Estimates for ideal, clean interfaces

Calculations on P-4m2 Si3Ge(110) [diamond structure (100)] on I41/a BaMoO4(112) with ML-r2SCAN+rVV10 yield a work of interfacial separation of 0.89 J m⁻².
With ML-r2SCAN+rVV10, we obtain for BaSnF₆(11-20) [R-3] grown on BaTiF₆(11-20) [R-3m] a work of interfacial separation of 0.71 J m⁻².
Calculations on Cd(0001) on orthorhombic perovskite-type NaTaO₃(120) with ML-r2SCAN+rVV10 (remark: this method failed a lab check: a work of adhesion's change between two substrates) yield a work of separation (WoS) of 0.37 J m⁻².
Calculations on Co₂FeAl(100) [Fm-3m] grown on ZrN(100) [Fm-3m] with ML-r2SCAN+rVV10 yield a work of interfacial separation of 2.72 J m⁻².
With ML-r2SCAN+rVV10, we obtain for PrMg₂(111) [Fd-3m] grown on TiO(20-1) [C2/m] a work of interfacial separation of 1.84 J m⁻².
Calculations on YSe(100) [Fm-3m] grown on SiGe(110) [F-43m] with ML-r2SCAN+rVV10 (remark: this method failed a lab check: work of separation) yield a work of interfacial separation of 1.79 J m⁻².
Calculations on Pm-3m ScAl3(111) on P-3m1 Co2AlSi2(01-11) with ML-r2SCAN+rVV10 yield a work of interfacial separation of 2.6 J m⁻².
Calculations on Zr₉S₂(001) [I4₁/amd] grown on MgCu₂(100) [Fd-3m] with ML-r2SCAN+rVV10 yield a work of interfacial separation of 3.18 J m⁻².
With ML-r2SCAN+rVV10, we obtain for Pm-3m ScPd3(100) on P-3m1 Co2AlSi2(11-20) a work of interfacial separation of 3.31 J m⁻².
With ML-r2SCAN+rVV10, we obtain for Ni(100) [Fm-3m] grown on TiSi₂(021) [Cmcm] a work of interfacial separation of 4.47 J m⁻².
Calculations on I-43d Y2C3(100) on Fm-3m Rh(100) with ML-r2SCAN+rVV10 yield a work of interfacial separation of 3.36 J m⁻².
With ML-r2SCAN+rVV10, we obtain for Ga₄GeO₈(001) [C2/m] grown on RbTbS₂(10-14) [R-3m] a work of interfacial separation of 0.8 J m⁻².